Machine-learning estimates, not calculations

Si on Hf's site next to W on Hf's site in polar orthorhombic HfO2 was studied in ML-predicted HSE06, where its binding energy of the complex formed via Si_Hf(-2) + W_Hf(-4) → Si_Hf–W_Hf(-6) equals -0.66 eV.